Machine-learning estimates, not calculations

Formula	Theory	Remark	Work of separation [J/m^2]
P6/mmm TiB2(10-12) on P63/mmc WB2(0001)	estimated r²SCAN+rVV10	-	5.2
I41/amd YSi2(001) on Pm-3m Pd3Sn(111)	estimated r²SCAN+rVV10	-	2.8
hexagonal Nb5N6(10-10) on orthorhombic InPO4(011)	estimated r²SCAN+rVV10	this method failed a lab check: work of separation	2.4
tetragonal In(110) on tetragonal AgGaS2(110)	estimated r²SCAN+rVV10	this method failed a lab check: work of separation	0.7
cubic VIr3(100) on orthorhombic PtO2(100)	estimated r²SCAN+rVV10	this method failed a lab check: work of separation	5.1
Ga(010)–VB(111) interface	estimated r²SCAN+rVV10	this method has passed no lab check, and failed one on pairs that react	2.7
monoclinic CuAl(001) on cubic CuI(100)	estimated r²SCAN+rVV10	this method failed a lab check: work of separation	1.2
Ce(001)–MoC(10−11) interface	estimated r²SCAN+rVV10	this method has passed no lab check, and failed one on pairs that react	3.5
CuPd(110)–corundum-structured Ga2O3(0001) interface	estimated r²SCAN+rVV10	this method failed a lab check: a work of adhesion's change between two substrates	1.5
tetragonal In(101) on orthorhombic CoB(001)	estimated r²SCAN+rVV10	-	2.6
I41/a SrWO4(001) on I4/mcm KN3(001)	estimated r²SCAN+rVV10	-	0.5
cubic KMgH3(110) on tetragonal MgSiAs2(110)	estimated r²SCAN+rVV10	-	0.9